Neural-network predictions for real and hypothetical materials (not calculations):

Task: estimate the ML-r²SCAN result for RbSc(SeO4)2 (R-3) (at 300 K).
Answer: lattice thermal conductivity κL 1.19 W/mK

Task: estimate the ML-r2SCAN+rVV10 result for Tl2Pb3I8 (C2/m).
Answer: me* (DOS) 0.71 m0

Task: estimate the ML-r2SCAN+rVV10 result for Na2CaGe2Br6Cl2 (R32).
Answer: density-of-states mass md* for holes 1.41 m0

Q: What does ML-r2SCAN+U+rVV10 give for Sr2AsO3Br (P4/nmm)?
A: The vibrational Helmholtz free energy at 200 K is 26.7 meV atom⁻¹.

Task: estimate the ML-r²SCAN result for amorphous Co67Fe20B7Zr6 (remark: a learned potential made the glass).
Answer: mean coordination number ⟨r⟩ 12.5

Q: What does ML-r²SCAN give for Cs2ZnO2 (Pbcn)?
A: The 11 component of the elastic stiffness tensor in Voigt notation is 47 GPa.

Q: What does ML-HSE06 with spin–orbit coupling give for AlAs0.4375Sb0.5625/In0.3125Al0.6875As0.625Sb0.375 on InP(001)?
A: The predicted band gap Eg of In0.3125Al0.6875As0.625Sb0.375 is 1.42 eV.

Q: What does ML-r2SCAN+rVV10 shifted to the HSE06 gap give for InAg7Bi8I7Cl (Pm)?
A: The ideal solar cell efficiency for a 0.5 μm thick absorber with direct absorption only is 19.5 %.